Estimates for ideal, clean interfaces

We ran ML-estimated r2SCAN+rVV10 on a HgIn(10-14)/Pd7Se4(110) stack and found that its ideal work of separation (W_sep) is 2.12 J/m2.
When a TaTe2(20-1)/Mo5Si3(100) stack is calculated with ML-estimated r2SCAN+rVV10, the ideal work of separation (W_sep) is 1.36 J/m2.
We ran ML-estimated r2SCAN+rVV10 on I4/mmm WSi2(110) on F-43m ZnS(111)A (remark: this method failed a lab check: work of separation) and found that its ideal work of separation (W_sep) is 1.19 J/m2.
We ran ML-estimated r2SCAN+rVV10 on a ThGe(100)/Cu2CdSiTe4(110) stack (remark: this method failed a lab check: work of separation) and found that its ideal work of separation (W_sep) is 1.16 J/m2.
When a WTe2(001)/rhombohedral GeTe(11-20) stack is calculated with ML-estimated r2SCAN+rVV10 (remark: this method failed a lab check: work of separation), the ideal work of separation (W_sep) is 0.3 J/m2.
We ran ML-estimated r2SCAN+rVV10 on a fcc Co(110)/Cu6Sn5(100) stack and found that its ideal work of separation (W_sep) is 3.11 J/m2.
We ran ML-estimated r2SCAN+rVV10 on a CrO2(110)/Zn2SnO4(001) [spinel (100)] stack (remark: this method failed a lab check: work of separation) and found that its ideal work of separation (W_sep) is 1.74 J/m2.
We ran ML-estimated r2SCAN+rVV10 on a LaPd3(100)/TiO2(100) [P4_2/mnm] stack (remark: this method failed a lab check: work of separation) and found that its ideal work of separation (W_sep) is 1.49 J/m2.
When an Ag2SO4(011)/BaH2(100) stack is calculated with ML-estimated r2SCAN+rVV10, the ideal work of separation (W_sep) is 1.56 J/m2.
We ran ML-estimated r2SCAN+rVV10 on a MoP(10-11)/SrCaGe(001) stack (remark: this method failed a lab check: work of separation) and found that its ideal work of separation (W_sep) is 1.82 J/m2.
We ran ML-estimated r2SCAN+rVV10 on a Pd3S(001)/BiAlO3(11-20) stack (remark: this method failed a lab check: work of separation) and found that its ideal work of separation (W_sep) is 1.62 J/m2.
We ran ML-estimated r2SCAN+rVV10 on an AcH2(111)/TaO2(101) stack and found that its ideal work of separation (W_sep) is 1.64 J/m2.
We ran ML-estimated r2SCAN+rVV10 on a film of Pt(111) on NbC(110) (remark: this method has passed no lab check, and failed one on pairs that react) and found that its separation work is 4.43 J/m2.
When a Nb5Se4(100)/TbN(100) stack is calculated with ML-estimated r2SCAN+rVV10 (remark: this method failed a lab check: work of separation), the ideal work of separation (W_sep) is 0.51 J/m2.
We ran ML-estimated r2SCAN+rVV10 on a Na4OI2(001)/TaON(11-1) stack and found that its ideal work of separation (W_sep) is 0.32 J/m2.
We ran ML-estimated r2SCAN+rVV10 on an YbSi2(11-21)/NiSb(0001) stack and found that its ideal work of separation (W_sep) is 3.1 J/m2.